# Approximate values from a learned model (not simulated directly)

Task: estimate the ML-DFT-r2SCAN result for K4NaO12Pu3 [P-4m2, No. 115].
Answer: ion-clamped dielectric constant 4.78

Task: estimate the ML-DFT-r2SCAN result for Be2BiNO2 [P3m1, No. 156].
Answer: compression modulus 153 GPa

Task: estimate the ML-r2SCAN with HSE06 band edges result for C on O's site in AgAlO2 [Pna21] (remark: further charges may be stable).
Answer: acceptor ionization energy (-/0) 2.14 eV

Task: estimate the ML-DFT-r2SCAN result for Au5GaZn [Cmcm, No. 63].
Answer: Drude plasma energy ħΩ_p 6.17 eV

Task: estimate the ML-DFT-r2SCAN result for the (2-10) surface of Na3LuAt6 [C2/m] (from the bulk band edges).
Answer: ionization potential (IP) 5.97 eV

Task: estimate the ML-DFT-r2SCAN result for amorphous W0.68Nb0.1Si0.22 (remark: a learned potential made the glass; the modulus is about 15% above a fully relaxed glass's).
Answer: modulus of elasticity in tension 225 GPa

Task: estimate the ML-r2SCAN+rVV10 result for amorphous Sn0.1Ge0.13Sb0.22Se0.55 (remark: a learned potential made the glass).
Answer: modulus of elasticity in tension 21.9 GPa

Task: estimate the ML-DFT-r2SCAN result for CdHg2S3 [Fdd2, No. 43] (at 300 K).
Answer: monoisotopic lattice thermal conductivity 0.48 W m-1 K-1

Q: What does ML-r2SCAN+U give for CoGe2O6Zn [P-1, No. 2]?
A: The formation energy from the elements is -1.75 eV per atom.

Q: What does ML-r2SCAN+rVV10 with HSE06 band edges give for the Fm-3m Pt (111)/P21/c NdS2 (100) contact (remark: this method failed a lab check; 4f levels left out)?
A: The electron Schottky barrier is -0.09 eV.

Q: What does ML-r2SCAN+rVV10 with HSE06 band edges give for C2/c BeP2 (110)/C2221 Y3TaO7 (100)?
A: The hole barrier from the film into the substrate is 2.48 eV.

Task: estimate the ML-r2SCAN+rVV10 with HSE06 band edges result for F_O in O3Sn2 [R-3, No. 148] (in the growth that favours it most) (remark: further charges may be stable).
Answer: formation energy (EF = Eg/2) 1.08 eV